Machine-learning estimates for materials that may not exist.

formula	space group	case	method	E_vac − EF [eV]
monoclinic NaLa₈N₂Cl₁₃	C2/m	(112̄) surface plane	ML-r2SCAN meta-GGA	2.55
monoclinic NbCo	P2₁/m	(110) surface plane	ML-r2SCAN meta-GGA	4.18